Predictions of a model fitted to DFT (not simulated directly).

According to ML-r2SCAN, In₆Ru₅Rh in #71 has an optical dielectric constant (imaginary part, 633 nm) of 15.

At the ML-r²SCAN+rVV10 level, Ge₂AsSe₂ in #160 shows an optical dielectric constant (imaginary part, 633 nm) of 13.

At the ML-r2SCAN level, TaMo₄Ga₃ in #229 shows an optical dielectric constant (imaginary part, 633 nm) of 25.

At the ML-r2SCAN level, Ge₂AsSe in #123 shows an optical dielectric constant (imaginary part, 633 nm) of 44.

According to ML-r2SCAN, Ti₅MoCu₂ in #139 has an optical dielectric constant (imaginary part, 633 nm) of 23.

According to ML-r2SCAN, CoPtSi in F-43m has an optical dielectric constant (imaginary part, 633 nm) of 20.

According to ML-r2SCAN, NpPd₂Ge₂ in #139 has an optical dielectric constant (imaginary part, 633 nm) of 12.

According to ML-r2SCAN, MoNi₅Zn₄ in #123 has an optical dielectric constant (imaginary part, 633 nm) of 19.